Estimates for ideal, clean interfaces

estimated r2SCAN+rVV10 run on P4/mmm TiAlN2(001) [rock salt (100)] on Fm-3m LiF(100) (remark: this method failed a lab check: work of separation) finished: work of separation = 1.87 J/m²
estimated r2SCAN+rVV10 run on monoclinic LaTaO₄(100)/hexagonal CaP(101̄0) finished: work of separation = 1.35 J/m²